Machine-learning estimates, not calculations

According to ML-estimated HSE06, Re migration by the interstitial mechanism in InP (F-43m) (zinc-blende, charge +2) has a migration barrier of 1.25 eV.
At the estimated r2SCAN level, N migration by the vacancy mechanism in SiC (P63mc) (4H, on C's site, paired with a vacancy of C, charge +1) shows a migration barrier of 4.06 eV.
According to ML-r2SCAN, Ga migration by the interstitial mechanism in WS2 (P63/mmc) (bulk 2H, charge -1) has a migration barrier of 1.24 eV.
At the ML-predicted r2SCAN level, diffusion of interstitial phosphorus in bulk 2H-molybdenum(IV) sulfide (1+ charge state) shows a migration barrier of 0.92 eV.
According to estimated r2SCAN, vacancy-mediated bismuth diffusion on the carbon sublattice in diamond-cubic carbon (2- charge state) has a migration barrier of 9.61 eV.
At the ML-r2SCAN level, diffusion of interstitial strontium in tetragonal tin(II) oxide (2+ charge state) shows a migration barrier of 0.8 eV.
At the ML-estimated HSE06 level, Fe migration by the vacancy mechanism in TiO2 (I41/amd) (anatase, on Ti's site, paired with a vacancy of Ti, charge -3) shows a migration barrier of 2.3 eV.
According to ML-estimated r2SCAN, vacancy-mediated iron diffusion on the zinc sublattice in zincblende zinc monoselenide (1- charge state) has a migration barrier of 1.37 eV.
According to surrogate r2SCAN, Ta migration by the interstitial mechanism in Al2O3 (C2/m) (θ-phase, charge +2) has a migration barrier of 1.58 eV.
At the surrogate r2SCAN level, diffusion of interstitial germanium in zircon-type ZrSiO4 (2- charge state) shows a migration barrier of 0.69 eV.
According to ML-r2SCAN, Re migration by the interstitial mechanism in AlN (P63mc) (wurtzite, charge +2) has a migration barrier of 1.98 eV.
According to estimated HSE06, diffusion of interstitial phosphorus in β-trisilicon tetranitride (3+ charge state) has a migration barrier of 0.7 eV.
According to estimated r2SCAN, In migration by the interstitial mechanism in CaF2 (Fm-3m) (fluorite-type, charge +3) has a migration barrier of 2.29 eV.
According to ML-predicted r2SCAN, W migration by the interstitial mechanism in Sc2O3 (Ia-3) (bixbyite, charge +2) has a migration barrier of 2.32 eV.
According to ML-predicted r2SCAN, diffusion of interstitial rhenium in ordered ferroelectric Hf0.5Zr0.5O2 (3+ charge state) has a migration barrier of 2.44 eV.
At the ML-estimated r2SCAN level, vacancy-mediated rhenium diffusion on the tungsten sublattice in bcc wolfram shows a migration barrier of 2.04 eV.
According to surrogate r2SCAN, vacancy-mediated iodine diffusion on the oxygen sublattice in rutile tin(IV) oxide (1+ charge state) has a migration barrier of 3.2 eV.
At the surrogate r2SCAN level, diffusion of interstitial manganese in zincblende zinc telluride (2+ charge state) shows a migration barrier of 0.59 eV.
At the ML-predicted r2SCAN level, vacancy-mediated sulfur diffusion on the oxygen sublattice in monoclinic hafnium dioxide (2- charge state) shows a migration barrier of 3.41 eV.
At the ML-predicted r2SCAN level, diffusion of interstitial bismuth in rocksalt magnesium monoxide (3+ charge state) shows a migration barrier of 1.98 eV.
According to ML-estimated HSE06, diffusion of interstitial antimony in zincblende cadmium(II) telluride (neutral charge state) has a migration barrier of 0.52 eV.
According to surrogate r2SCAN, diffusion of interstitial iodine in monoclinic zirconium oxide (1+ charge state) has a migration barrier of 1.83 eV.
At the surrogate r2SCAN level, vacancy-mediated sodium diffusion on the beryllium sublattice in wurtzite beryllium monoxide (3- charge state) shows a migration barrier of 2.26 eV.
According to estimated r2SCAN, diffusion of interstitial fluorine in bixbyite yttrium(III) oxide (1+ charge state) has a migration barrier of 2.17 eV.
According to ML-estimated r2SCAN, Cr migration by the vacancy mechanism in Au (Fm-3m) (fcc, on Au's site, paired with a vacancy of Au) has a migration barrier of 0.63 eV.
According to surrogate r2SCAN, diffusion of interstitial arsenic in rhombohedral yttrium oxide fluoride (1+ charge state) has a migration barrier of 1.49 eV.
At the ML-r2SCAN level, vacancy-mediated barium diffusion on the titanium sublattice in C54 titanium disilicide shows a migration barrier of 3.88 eV.
At the ML-predicted r2SCAN level, O migration by the interstitial mechanism in AlAs (F-43m) (zinc-blende, charge 0) shows a migration barrier of 2.21 eV.
According to ML-r2SCAN, Ba migration by the vacancy mechanism in TiC (Fm-3m) (rock-salt, on C's site, paired with a vacancy of C) has a migration barrier of 4.59 eV.
According to surrogate r2SCAN, vacancy-mediated carbon diffusion on the oxygen sublattice in α-quartz germanium oxide (2+ charge state) has a migration barrier of 2.62 eV.
At the surrogate HSE06 level, vacancy-mediated rhenium diffusion on the gallium sublattice in zincblende gallium(III) antimonide (neutral charge state) shows a migration barrier of 1.91 eV.
At the ML-HSE06 level, diffusion of interstitial antimony in diamond-cubic germanium (3+ charge state) shows a migration barrier of 1.42 eV.